Learned estimates of DFT results for real and hypothetical materials (not calculations):

Fe3Co4Ni in Im-3m, no. 229 by ML-r2SCAN → estimated E_gap 0.00 eV
amorphous SiO2–HfO2 dielectric stack whose germanium oxide interlayer contains 3.6×10¹⁴ cations per square centimetre by ML-r2SCAN (remark: a learned potential made the glass; this method failed a lab check; the HfO2 is largely crystalline) → ΔVt -0.060 V